A fitted model's guesses for materials that may not exist (not calculations).

With ML-r2SCAN meta-GGA, we obtain for Dy3CoGaS7 in P6_3 an E(VB) − E(VB−1) in the spin channel of the valence-band maximum of 0.01 eV.
Calculations on Li3CePu2Se6 in C2/m with ML-r2SCAN meta-GGA yield an E(VB) − E(VB−1) in the spin channel of the valence-band maximum of 0.47 eV.
With ML-r²SCAN+rVV10, we obtain for RbUS3 in Pm-3m an E(VB) − E(VB−1) in the spin channel of the valence-band maximum of 0.00 eV.
With ML-r2SCAN meta-GGA, we obtain for Fr3BiNp2O9 in P-3m1 an E(VB) − E(VB−1) in the spin channel of the valence-band maximum of 0.22 eV.
Calculations on CsCoIrAu2S4 in P4/n with ML-r2SCAN meta-GGA yield an E(VB) − E(VB−1) in the spin channel of the valence-band maximum of 0.03 eV.
With ML-r2SCAN meta-GGA, we obtain for MgCd2UO6 in R3 an E(VB) − E(VB−1) in the spin channel of the valence-band maximum of 0.05 eV.
With ML-r²SCAN+rVV10, we obtain for Cs2LiPu2AgTe5 in R-3m an E(VB) − E(VB−1) in the spin channel of the valence-band maximum of 0.10 eV.
With ML-r²SCAN+U, we obtain for Ni2FeAsO6 in Pm-3m an E(VB) − E(VB−1) in the spin channel of the valence-band maximum of 0.00 eV.
With ML-r²SCAN+U, we obtain for CrMoF6 in I4/mmm an E(VB) − E(VB−1) in the spin channel of the valence-band maximum of 0.18 eV.
With ML-r²SCAN+U, we obtain for FrNiAlF6 in Imma an E(VB) − E(VB−1) in the spin channel of the valence-band maximum of 0.07 eV.
With ML-r²SCAN+U, we obtain for TlNa2NiF8 in P2/m an E(VB) − E(VB−1) in the spin channel of the valence-band maximum of 0.38 eV.
Calculations on Tl3Mn2VBr9 in P-3m1 with ML-r²SCAN+U yield an E(VB) − E(VB−1) in the spin channel of the valence-band maximum of 0.00 eV.
Calculations on Na2Sr4AlCoF16 in I-42m with ML-r²SCAN+U yield an E(VB) − E(VB−1) in the spin channel of the valence-band maximum of 0.02 eV.
Calculations on Cu2BeCr4S8 in R-3m with ML-r2SCAN meta-GGA yield an E(VB) − E(VB−1) in the spin channel of the valence-band maximum of 0.00 eV.
With ML-r²SCAN+U, we obtain for Na2SrCdMo2F12 in P4/nmm an E(VB) − E(VB−1) in the spin channel of the valence-band maximum of 0.00 eV.
With ML-r2SCAN meta-GGA, we obtain for LaYPu2Cu2Ag2Se8 in Ibam an E(VB) − E(VB−1) in the spin channel of the valence-band maximum of 0.01 eV.
Calculations on Eu(IO4)3 in P6_3/m with ML-r2SCAN meta-GGA yield an E(VB) − E(VB−1) in the spin channel of the valence-band maximum of 0.00 eV.
Calculations on MgMnFe2O6 in C2/c with ML-r²SCAN+U yield an E(VB) − E(VB−1) in the spin channel of the valence-band maximum of 0.02 eV.
Calculations on KAl2Ni2AgF12 in C2221 with ML-r²SCAN+U yield an E(VB) − E(VB−1) in the spin channel of the valence-band maximum of 0.00 eV.
Calculations on RbCuCl4 in C2/c with ML-r²SCAN+rVV10 yield an E(VB) − E(VB−1) in the spin channel of the valence-band maximum of 0.00 eV.
Calculations on La2NiMnO6 in Fm-3m with ML-r²SCAN+U yield an E(VB) − E(VB−1) in the spin channel of the valence-band maximum of 0.00 eV.
With ML-r²SCAN+U, we obtain for Rb2MoOF5 in I4mm an E(VB) − E(VB−1) in the spin channel of the valence-band maximum of 2.15 eV.
With ML-r²SCAN+U+rVV10, we obtain for CsNiBr3 in P6_3/mmc an E(VB) − E(VB−1) in the spin channel of the valence-band maximum of 0.00 eV.
With ML-r²SCAN+U, we obtain for Cu2MnPt2O8 in C2/m an E(VB) − E(VB−1) in the spin channel of the valence-band maximum of 0.14 eV.
With ML-r2SCAN meta-GGA, we obtain for Li4ScIrO6 in C2 an E(VB) − E(VB−1) in the spin channel of the valence-band maximum of 0.49 eV.
Calculations on FeCuP12Se2S30 in Pm-3m with ML-r2SCAN meta-GGA yield an E(VB) − E(VB−1) in the spin channel of the valence-band maximum of 0.01 eV.
With ML-r²SCAN+U, we obtain for NiHfF6 in Fddd an E(VB) − E(VB−1) in the spin channel of the valence-band maximum of 0.00 eV.
With ML-r²SCAN+U, we obtain for FeSeF7 in P-3m1 an E(VB) − E(VB−1) in the spin channel of the valence-band maximum of 0.35 eV.
With ML-r2SCAN meta-GGA, we obtain for Na2BiRuO8 in P1 an E(VB) − E(VB−1) in the spin channel of the valence-band maximum of 0.19 eV.
Calculations on HgMn2(P2O7)2 in P-1 with ML-r²SCAN+U yield an E(VB) − E(VB−1) in the spin channel of the valence-band maximum of 0.14 eV.
Calculations on K4FeTeO6 in C2 with ML-r²SCAN+U yield an E(VB) − E(VB−1) in the spin channel of the valence-band maximum of 1.50 eV.
Calculations on Na2Ba6Cr2Pt2O17 in P63/mmc with ML-r2SCAN meta-GGA yield an E(VB) − E(VB−1) in the spin channel of the valence-band maximum of 0.00 eV.